Estimates, from a fitted model

Columns: ML-estimated energy gap [eV]; ML-estimated θ_D [K]; ML-estimated shear modulus [GPa]; ML-estimated enthalpy of formation from the elements [eV per atom]
InSb0.97As0.03 | 0.17 207 22.3 -0.16
GeRbSe4Tb | 2.19 174 13.0 -1.30
CsTmTe2 | 2.42 162 17.6 -1.57
Sn0.9Si0.1Se | 0.92 183 16.1 -0.44
Y0.4Sc1.6SO2 | 3.82 520 68 -3.48
K2NiO8Sn3 | 2.84 387 44.0 -1.88
SbBrO | 2.99 173 15.1 -1.13
Mn1.92La0.08SiO4 | 4.96 522 52 -2.60
Ti4GaS5.6O2.4 | 0.52 406 42.3 -1.90
As4CeMg2P3Zn7 | 0.71 318 38.9 -0.61
Mn0.24Co0.76O | 2.86 487 64 -1.49
LaSbTe2O | 0.64 183 21.7 -1.57
BaCoEr3La3O11 | 2.82 384 66 -3.49
CsDyS5ZnZr | 2.37 245 24.3 -1.82
Cu1.89Ag0.11ZnSnSe4 | 1.00 245 24.5 -0.48
LaRbS4Sn | 2.81 193 13.1 -1.49
Cs5P3Zr | 1.53 130 7.4 -0.68
Li2Be0.95Pd0.05I4 (space group Pnma, no. 62) | 3.33 138 6.8 -1.07
Ga0.64Cu0.68Si0.0525Ge0.2975S2 | 2.34 325 30.8 -0.68
Na6NbP4Tl | 1.53 257 16.5 -0.53
BaZnS0.85Se0.15O (space group Cmcm, no. 63) | 3.54 286 34.9 -2.10
Na2CdBr4 (space group Pbam) | 4.42 166 9.1 -1.52
La2Co2S2O3 | 1.49 320 45.7 -2.30
Br8Ga2Te | 2.79 124 5.8 -0.81
GdIr0.1Cr0.9O3 | 2.70 495 100 -3.08
Ba2As1.04Bi0.96Se5 | 1.21 191 19.7 -1.16
As2BiCuSe6 | 0.93 175 14.0 -0.19
Ga1.5Cu0.5O2.5 | 2.88 514 71 -1.95
Cl4H5NPb | 4.22 195 7.8 -0.79
Bi2Te0.98Se2.02 | 0.24 175 20.1 -0.25
InBr0.94Cl0.06O (space group Pmmn, no. 59) | 3.43 209 19.5 -1.55
Pb0.99Zn0.01Se | 0.26 163 26.0 -0.50